Estimates from a network trained on simulations for real and hypothetical materials:

| crystal | space group | functional | remark | result |
|---|---|---|---|---|
| ReB2 on 3C-SiC(001) | - | ML-r2SCAN meta-GGA | - | interfacial energy per unit area (γ_int) 3.0 J/m2 |
| a-Ag5Sb16Se67Te12 | - | ML-r²SCAN+rVV10 | a learned potential made the glass | density ρ 5.2 g/cm³ |
| Ca3Co7Ga2 | R-3m | ML-r2SCAN meta-GGA | - | plasma energy 2.9 eV |
| cubic Ge (111) with a hexagonal GaS (0001) overlayer | - | ML-r²SCAN+rVV10 with HSE06 band edges | - | valence band offset (GaS relative to Ge) -1.5 eV |